ML-r2SCAN+rVV10 predicts that Na3Ba3AlAs4 in P63mc has an estimated dE_g^dir/d ln V of 0.07 eV.
ML-r2SCAN gives Cs2HfO3 in Cmce an estimated dE_g^dir/d ln V of -3.94 eV.
ML-r2SCAN predicts that BaCdSiO4 in Cmcm has an estimated dE_g^dir/d ln V of -5.10 eV.
ML-r2SCAN+rVV10 gives Al2Ga6SiSn3Te4 in C2/m an estimated dE_g^dir/d ln V of -0.67 eV.
ML-r2SCAN+U predicts that Mn2Ti3Sr(PO4)6 in R3 has an estimated dE_g^dir/d ln V of 0.79 eV.
ML-r2SCAN+U gives BaV2Sn2O7 in Cmm2 an estimated dE_g^dir/d ln V of 1.56 eV.
ML-r2SCAN+rVV10 predicts that AgMg2GaSe4 in Pmn21 has an estimated dE_g^dir/d ln V of -3.55 eV.
ML-r2SCAN+rVV10 predicts that Ba2SnTe2S2 in P21/m has an estimated dE_g^dir/d ln V of 2.39 eV.
ML-r2SCAN predicts that Bi2PtO4 in Cmce has an estimated dE_g^dir/d ln V of 0.93 eV.
ML-r2SCAN predicts that Mg3Ti2O7 in I4/mmm has an estimated dE_g^dir/d ln V of -1.27 eV.
ML-r2SCAN predicts that SrCrSeO6 in C2 has an estimated dE_g^dir/d ln V of 0.24 eV.
ML-r2SCAN gives Li2HfAu3F14 in I4/mcm an estimated dE_g^dir/d ln V of -0.09 eV.
ML-r2SCAN+rVV10 predicts that BaPb2S3 in P21/m has an estimated dE_g^dir/d ln V of 0.86 eV.
ML-r2SCAN gives Mg2Cu(AsO4)2 in C2/m an estimated dE_g^dir/d ln V of -0.53 eV.
ML-r2SCAN predicts that LaPd2VO6 in P42/nbc has an estimated dE_g^dir/d ln V of 0.05 eV.